| Crystal | Space group | Case | Functional | Remark | Result |
|---|---|---|---|---|---|
| Si/Ge$_{0.03125}$Si$_{0.96875}$, coherently strained to (001)-oriented Si$_{0.5}$Ge$_{0.5}$ | - | - | ML-HSE06+SOC | this method failed a lab check | E$_{v}$(Si) - E$_{v}$(Si$_{0.96875}$Ge$_{0.03125}$) -0.02 eV |
| Cs3Rb3In4Br18 | R32 | - | ML-DFT-HSE06 | - | ε$_{∞}$ 2.81 |
| Ca$_{2}$TiSnSi$_{2}$O$_{10}$ | P$\bar{1}$ | H interstitial | ML-r2SCAN with HSE06 band edges | further charges may be stable | E(+/0) - E$_{VBM}$ 3.84 eV |
| BaZn(CO$_{3}$)F$_{2}$ | P6$_{3}$/m | H interstitial, in the growth environment that most promotes this defect | ML-r2SCAN with HSE06 band edges | further charges may be stable | E$_{form}$ (E$_{F}$ at midgap) 1.69 eV |
| Ta$_{6}$GaGe$_{3}$AsC$_{2}$ | P$\bar{6}$m2 | - | ML-DFT-r2SCAN | - | plasma frequency 4.01 eV |
| Ta$_{4}$CoB | P4/mcc | - | ML-DFT-r2SCAN | - | formation energy per atom -0.34 eV/atom |
| Ta$_{6}$O$_{13}$ (115) | Fmmm | - | ML-DFT-r2SCAN | - | workfunction 3.77 eV |
| PdPtSi | P$\bar{6}$2m | - | ML-DFT-r2SCAN | - | plasma frequency 3.85 eV |
| MgZn$_{2}$Al$_{3}$ | Cmmm | - | ML-DFT-r2SCAN | - | plasma frequency 9.63 eV |
| CrMn$_{2}$Se$_{4}$ | C2/m | - | ML-DFT-r2SCAN | - | plasma frequency 1.92 eV |
| Ac$_{15}$Al$_{10}$V$_{3}$Si$_{2}$O$_{45}$ | Pm | - | ML-r2SCAN+rVV10 | - | hole effective mass 13.4 m0 |
| Ti$_{2}$OP$_{2}$ | Cmc2$_{1}$ | Al incorporated on the Ti sublattice | an ML model of the study of a defect (r2SCAN, against HSE06's band edges) | further charges may be stable | E$_{form}$ (mid-gap Fermi level, growth conditions favoring the defect) 1.68 eV |
| MgTiO4 | I4122 | - | ML-r2SCAN+U | - | B$_{0}$ 141 GPa |
| HfZrZn$_{4}$ | R3m | - | ML-DFT-r2SCAN | without LO-TO splitting | ω$_{max}$(Γ) 271 cm-1 |
| Sc$_{4}$Mo$_{5}$Co$_{9}$ | P$\bar{6}$m2 | - | ML-DFT-r2SCAN | - | room-temperature resistivity 110 μΩ-cm |
| La$_{7}$Ta$_{9}$O$_{33}$ (001) | Pmmm | from the bulk band edges | ML-DFT-HSE06 | - | IP 7.17 eV |